Learned estimates of DFT results for real and hypothetical materials (not calculations):

ML-r2SCAN shifted to the HSE06 gap predicts that hexagonal Na10Li5Ag3As6 [P6_3/mmc] has a refractive index extrapolated to infinite wavelength of 2.97.
ML-r2SCAN shifted to the HSE06 gap predicts that Ca5Zr10Be3Zn2N20 [Cmcm] has a refractive index extrapolated to infinite wavelength of 2.71.
ML-r2SCAN shifted to the HSE06 gap gives orthorhombic Rb2AlH2F3 [Cmmm] a refractive index extrapolated to infinite wavelength of 1.509.
ML-r2SCAN+rVV10 shifted to the HSE06 gap predicts that orthorhombic C6H8GaN8O4 [Pnnm] has a refractive index extrapolated to infinite wavelength of 1.64.
ML-r2SCAN+rVV10 shifted to the HSE06 gap predicts that monoclinic GaBrCl [C2/m] has a refractive index extrapolated to infinite wavelength of 1.94.
ML-r2SCAN shifted to the HSE06 gap predicts that Li2ReBr6 [P42/mnm] has a refractive index extrapolated to infinite wavelength of 2.10.
ML-r2SCAN shifted to the HSE06 gap predicts that AgMo3Se9F [P-1] has a refractive index extrapolated to infinite wavelength of 3.19.
ML-r2SCAN shifted to the HSE06 gap predicts that Zr3GeO8 [P-43m] has a refractive index extrapolated to infinite wavelength of 2.10.
ML-r2SCAN shifted to the HSE06 gap predicts that orthorhombic PuMn2WO9 [Imm2] has a refractive index extrapolated to infinite wavelength of 2.42.
ML-r2SCAN shifted to the HSE06 gap predicts that triclinic Ba4HfN4 [P-1] has a refractive index extrapolated to infinite wavelength of 2.52.
ML-r2SCAN+U shifted to the HSE06 gap gives tetragonal MgCaF4 [I4_1md] a refractive index extrapolated to infinite wavelength of 1.397.
ML-r2SCAN+U shifted to the HSE06 gap gives monoclinic Sr2MoVO6 [C2/m] a refractive index extrapolated to infinite wavelength of 3.11.
ML-r2SCAN shifted to the HSE06 gap gives orthorhombic LiNb2F11 [Ibam] a refractive index extrapolated to infinite wavelength of 1.535.
ML-r2SCAN+rVV10 shifted to the HSE06 gap predicts that monoclinic Rb2KInI4 [P2/m] has a refractive index extrapolated to infinite wavelength of 1.87.
ML-r2SCAN shifted to the HSE06 gap gives rhombohedral Li8PdO6 [R-3] a refractive index extrapolated to infinite wavelength of 2.00.
ML-r2SCAN shifted to the HSE06 gap predicts that orthorhombic PbSc2Te3Se [Pnma] has a refractive index extrapolated to infinite wavelength of 3.46.